Note: every value here is a machine-learned estimate of the named method's result; none was calculated or measured. Some random noise has been added.

With exchange and correlation described by surrogate HSE06, the binding energy of the complex for neutral pair from neutral constituents (positive means attraction) for a complex of a tin dopant on an indium site and interstitial fluorine in bixbyite indium oxide (Ia-3, no. 206) is about 2.5 eV.
The surrogate HSE06 data give the binding energy (energy released when two neutral defects form a neutral pair) for Sn occupying one W site with Au on the W sublattice as its nearest neighbour in 1L WSe₂ as 1.37 eV.
The short answer is that the surrogate HSE06 binding energy of the complex for neutral defects (positive means attraction) for Ge on Ga's site next to Zn on Ga's site in CuAu-I ordered InGaAs2 (P-4m2, an ordered alloy) is about 1.3 eV.
Evaluating the binding energy (positive if they attract) (between neutral defects) for a Ti$_{Si}$-S$_{i}$ pair in 3C-SiC (F$\bar{4}$3m, No. 216) with surrogate HSE06 gives 1.61 eV.
Surrogate HSE06 binding energy (positive if they attract) (between neutral defects) for the Fe(Al)–F(i) center in AlAs: 1.1 eV.
For a single H adatom with P occupying one W site as its nearest neighbour in 1L WSe₂, we find the surrogate HSE06 defect-pair binding energy (all species neutral, positive for attraction) to be about 1.9 eV.
The surrogate HSE06 result for the binding energy (positive if they attract) (between neutral defects) of the carbon-aluminum pair (C_Si–Alᵢ) in hafnon (HfSiO₄) is 2.5 eV.
